Neural-network predictions for real and hypothetical materials

Calculations on Ga2O3-SnO2 glass (molar ratio 43.9:56.1) with ML-r2SCAN+rVV10 (remark: a learned potential made the glass) yield a gravimetric density of 5.9 g cm⁻³.
Calculations on SiO2-Al2O3-B2O3-TiO2 glass (molar ratio 71.4:11.3:7.7:9.5) with ML-r2SCAN+rVV10 (remark: a learned potential made the glass) yield a gravimetric density of 2.4 g cm⁻³.
Calculations on amorphous Zr66Fe34 oxide with ML-r2SCAN+rVV10 (remark: a learned potential made the glass) yield a gravimetric density of 5.4 g cm⁻³.
Calculations on HfO2-ZrO2-TiO2-Al2O3 glass (molar ratio 66:21.6:9.3:3.1) with ML-r2SCAN+rVV10 (remark: a learned potential made the glass) yield a gravimetric density of 7.9 g cm⁻³.
Calculations on O68Si16Ga16 glass with ML-r2SCAN+rVV10 (remark: a learned potential made the glass) yield a gravimetric density of 3.3 g cm⁻³.
Calculations on non-crystalline Zr71Co20B6Si3 with ML-r²SCAN (remark: a learned potential made the glass) yield a gravimetric density of 6.8 g cm⁻³.
Calculations on amorphous Si59Hf41 oxide with ML-r2SCAN+rVV10 (remark: a learned potential made the glass) yield a gravimetric density of 4.9 g cm⁻³.
Calculations on Al0.69Y0.19Hf0.12O0.72N0.56 glass with ML-r2SCAN+rVV10 (remark: a learned potential made the glass) yield a gravimetric density of 4.6 g cm⁻³.
Calculations on Ag89Te11 glass with ML-r2SCAN+rVV10 (remark: a learned potential made the glass) yield a gravimetric density of 8.6 g cm⁻³.
Calculations on Hf0.62Al0.38O0.72N0.72 glass with ML-r2SCAN+rVV10 (remark: a learned potential made the glass) yield a gravimetric density of 7.9 g cm⁻³.
Calculations on Ta2O5-K2O-SiO2 glass (molar ratio 30.5:25.8:43.8) with ML-r2SCAN+rVV10 (remark: a learned potential made the glass) yield a gravimetric density of 4.7 g cm⁻³.
With ML-r2SCAN+rVV10, we obtain for Ge29Se27Al24As20 glass (remark: a learned potential made the glass) a gravimetric density of 4.5 g cm⁻³.
Calculations on TeO2-La2O3 glass (molar ratio 70.1:29.9) with ML-r2SCAN+rVV10 (remark: a learned potential made the glass) yield a gravimetric density of 5.7 g cm⁻³.
With ML-r²SCAN, we obtain for non-crystalline Zr70Ir25Pb5 (remark: a learned potential made the glass) a gravimetric density of 9.6 g cm⁻³.
With ML-r2SCAN+rVV10, we obtain for ZnO-SnO2-SiO2 glass (molar ratio 60:35:5) (remark: a learned potential made the glass) a gravimetric density of 5.9 g cm⁻³.
With ML-r2SCAN+rVV10, we obtain for SiO2-K2O-TiO2-Al2O3 glass (molar ratio 51.6:16.4:22.6:9.4) (remark: a learned potential made the glass) a gravimetric density of 2.5 g cm⁻³.
Calculations on non-crystalline Mo72Si19K9 with ML-r²SCAN (remark: a learned potential made the glass) yield a gravimetric density of 7.6 g cm⁻³.
Calculations on In0.52Sn0.29Ga0.19O1.645 glass with ML-r2SCAN+rVV10 (remark: a learned potential made the glass) yield a gravimetric density of 6.5 g cm⁻³.
With ML-r2SCAN+rVV10, we obtain for Bi2O3-WO3 glass (30.5 mol% WO3, balance Bi2O3) (remark: a learned potential made the glass) a gravimetric density of 8.1 g cm⁻³.
With ML-r²SCAN, we obtain for non-crystalline Co71Si20Nb9 (remark: a learned potential made the glass) a gravimetric density of 8.0 g cm⁻³.
Calculations on amorphous Y95Si5 oxide with ML-r2SCAN+rVV10 (remark: a learned potential made the glass) yield a gravimetric density of 5.0 g cm⁻³.
With ML-r2SCAN+rVV10, we obtain for amorphous Ga9Ta6Te85 (remark: a learned potential made the glass) a gravimetric density of 5.7 g cm⁻³.
With ML-r²SCAN, we obtain for non-crystalline Co58B31Y11 (remark: a learned potential made the glass) a gravimetric density of 7.1 g cm⁻³.
With ML-r²SCAN, we obtain for non-crystalline Fe61Al21Ga18 (remark: a learned potential made the glass) a gravimetric density of 6.7 g cm⁻³.
Calculations on Ge38Sb36Se26 glass with ML-r2SCAN+rVV10 (remark: a learned potential made the glass) yield a gravimetric density of 5.4 g cm⁻³.
With ML-r2SCAN+rVV10, we obtain for SnO2-In2O3-ZrO2 glass (molar ratio 46.3:22:31.7) (remark: a learned potential made the glass) a gravimetric density of 6.4 g cm⁻³.
With ML-r²SCAN, we obtain for non-crystalline Co76Al13Ti11 (remark: a learned potential made the glass) a gravimetric density of 7.5 g cm⁻³.
Calculations on amorphous Al75Zr15Ge10 oxide with ML-r2SCAN+rVV10 (remark: a learned potential made the glass) yield a gravimetric density of 3.8 g cm⁻³.
With ML-r2SCAN+rVV10, we obtain for amorphous W57Ni43 oxide (remark: a learned potential made the glass) a gravimetric density of 5.8 g cm⁻³.
Calculations on amorphous Fe52Co23B18Hf7 with ML-r²SCAN (remark: a learned potential made the glass) yield a gravimetric density of 8.5 g cm⁻³.
With ML-r²SCAN, we obtain for amorphous Co77Y14B9 (remark: a learned potential made the glass) a gravimetric density of 7.5 g cm⁻³.
Calculations on Ga2O3-ZnO-SnO2 glass (15.5 mol% ZnO and 12.1 mol% SnO2, balance Ga2O3) with ML-r2SCAN+rVV10 (remark: a learned potential made the glass) yield a gravimetric density of 5.4 g cm⁻³.